Estimates from a network trained on simulations (not simulated directly)

ML-r2SCAN+rVV10 run on Sr10Te90 glass (remark: a learned potential made the glass) finished: density = 5.6 g/cm3
an ML model of a dielectric-dependent hybrid + spin-orbit coupling run on SrTi0.25Sn0.75O3/Ba0.5Ca0.5Sn0.75Ge0.25O3 interface grown on La0.5Bi0.5ScO3(001) (remark: this method failed a lab check) finished: valence band offset ΔEv (positive if lower in Ba0.5Ca0.5Sn0.75Ge0.25O3) = 0.1 eV